1. La3CuS6 (C2): ML-r2SCAN+rVV10 (remark: without LO-TO splitting) top zone-centre optical mode 364 cm⁻¹
2. Ba3GeS5 (I4/mcm): ML-r2SCAN+rVV10 (remark: without LO-TO splitting) top zone-centre optical mode 432 cm⁻¹
3. CaMnPb2O6 (C2/c): ML-r2SCAN+U (remark: without LO-TO splitting) top zone-centre optical mode 623 cm⁻¹
4. Sr2RePoOsO9 (P3): ML-r2SCAN (remark: without LO-TO splitting) top zone-centre optical mode 810 cm⁻¹
5. Zr3Sn7 (Cmmm): ML-r2SCAN (remark: without LO-TO splitting) top zone-centre optical mode 202 cm⁻¹
6. HfGe2Si (Ibam): ML-r2SCAN (remark: without LO-TO splitting) top zone-centre optical mode 346 cm⁻¹
7. RbSmS2 (R-3m): ML-r2SCAN+rVV10 (remark: without LO-TO splitting) top zone-centre optical mode 268 cm⁻¹
8. YCr2 (Fd-3m): ML-r2SCAN (remark: without LO-TO splitting) top zone-centre optical mode 229 cm⁻¹
9. Li2TeSeS2 (Cc): ML-r2SCAN+rVV10 (remark: without LO-TO splitting) top zone-centre optical mode 386 cm⁻¹
10. Cs4Mn3Cl10 (I4/mmm): ML-r2SCAN+U+rVV10 (remark: without LO-TO splitting) top zone-centre optical mode 258 cm⁻¹
11. Mn2PtO6 (Pbcn): ML-r2SCAN+U (remark: without LO-TO splitting) top zone-centre optical mode 752 cm⁻¹
12. ZnSiN2 (P41212): ML-r2SCAN (remark: without LO-TO splitting) top zone-centre optical mode 984 cm⁻¹